{"compound": "Cl1 S1 Ta1", "space_group": "#166", "method": "ML-r2SCAN+rVV10", "heat of formation [eV per atom]": -1.4}
{"compound": "GdAg2Sn2", "space_group": "I4/mmm", "method": "ML-r2SCAN+rVV10", "shear modulus [GPa]": 26}